Estimated by a model fitted to DFT

β-Ga2O3, Br on O's site next to C on O's site | estimated HSE06 (remark: shallow levels aren't counted) | charge transition level (+1/-1) below the conduction band minimum 0.85 eV
germanium, nearest-neighbour configuration of interstitial C and Zn substituting for Ge | estimated HSE06 | binding energy (positive if they attract) (between neutral defects) 1.55 eV
orthorhombic Si2N2O, nearest-neighbour configuration of Cl substituting for O and one Li atom in an interstitial position | estimated HSE06 (remark: shallow levels aren't counted) | energy of the +2/0 transition below the conduction band bottom 3.14 eV
HfZrO4 (Pc), Y_Zr-V_Hf pair, an ordered alloy | estimated HSE06 | charge-conserving binding energy for Y_Zr(-1) + v_Hf(-4) → Y_Zr–v_Hf(-5) -0.4 eV
ZnTe (F-43m), As migration by the interstitial mechanism, zinc-blende, charge +1 | ML-r2SCAN | long-range migration barrier 0.49 eV
α-Al2O3, Sc on the Al site paired with a missing Al atom | surrogate HSE06 (remark: shallow levels aren't counted) | location of ε(+2/+1) above the valence band edge 0.6 eV
tetragonal SrTiO3, single H interstitial adjacent to the Zn_Sr substitutional defect | ML-predicted HSE06 | E_B (neutral) 0.48 eV
rutile TiO2, Se interstitial [+4] | ML-estimated HSE06 | diffusion barrier 1.51 eV
HfO2 (Pca21), nearest-neighbor pair of an extra, interstitial copper atom and interstitial copper | ML-HSE06 | binding energy associated with Cu_i(+1) + Cu_i(+2) → Cu_i–Cu_i(+3) -0.02 eV
monoclinic ZrO2 (P21/c), nearest-neighbour configuration of one La atom in place of a host Zr atom and W occupying one Zr site | ML-predicted HSE06 | binding energy, neutral complex from neutral partners 3.19 eV
beta-Si3N4, single Li interstitial as a nearest neighbour of the Ag_Si substitutional defect | ML-estimated HSE06 | binding energy (attraction positive) for Ag_Si(-1) + Li_i(+1) → Ag_Si–Li_i(0) 1.3 eV
argutite (GeO2), interstitial F and Ti substituting for Ge on neighbouring sites | ML-estimated HSE06 | binding energy of the pair in charge state -1 0.41 eV